ML-r²SCAN predicts that a-Ta0.78Nb0.14Ti0.08O2.46 (remark: a learned potential made the glass) has a static dielectric constant of 20.5.
ML-r²SCAN predicts that a-Bi0.83B0.17O1.5 (remark: a learned potential made the glass) has a static dielectric constant of 24.2.
ML-r²SCAN gives the (110) facet of LiScGeS4 (P4122) a surface energy of 0.42 J/m2.
ML-HSE06 predicts that a N vacancy (VN) in SrCN2 (Cmce) (remark: further charges may be stable) has a transition level above valence band (+1/0) of 3.65 eV.